Machine-learning estimates, not calculations

ZrSiO4 (space group #141), H–Na defect pair (H_i–Na_Zr) by ML-HSE06 (remark: shallow levels aren't counted) → (0/2-) charge transition level above the VBM 1.34 eV
3C-SiC (space group #216), S–Ca defect pair (S_C–Ca_C) by ML-HSE06 → binding energy Eb for Fermi energy at the conduction band edge (energy released on pairing) 1.57 eV
diamond (C), Ni–Ge defect pair (Ni_C–Ge_C) by estimated HSE06 (remark: shallow levels aren't counted) → (-/2-) charge transition level above the VBM 4.19 eV
rutile SnO2 (space group #136), Si–Mg defect pair (Si_Sn–Mg_Sn) by ML-estimated HSE06 (remark: shallow levels aren't counted) → (0/-) charge transition level above the VBM 1.15 eV
θ-Al2O3 (space group #12), H–Cl defect pair (H_i–Cl_i) by ML-HSE06 → binding energy Eb for neutral pair from neutral constituents (energy released on pairing) 2.95 eV
alpha-quartz SiO2 (space group P3221), Re on Si's site next to Sn on Si's site by estimated HSE06 → binding energy Eb for Re_Si[0] + Sn_Si[-] → (Re_Si–Sn_Si)[-] (energy released on pairing) 0.8 eV
HfO2 (space group Pca21), Se on O's site next to a vacancy of Hf by surrogate HSE06 (remark: shallow levels aren't counted) → (2+/0) charge transition level above the VBM 2.08 eV
zinc blende GaP (space group #216), interstitial Co (Co_i) diffusion, charge state +1 by ML-HSE06 → migration barrier 0.72 eV